Approximate values from a learned model for real and hypothetical materials (not calculations):

ML-r2SCAN+rVV10 with HSE06 band edges run on SrO(100) (Fm-3m)/Si3Ge(110) (P-4m2) [diamond structure (100)] interface, fit 2 finished: valence offset (film less substrate) = -3.32 eV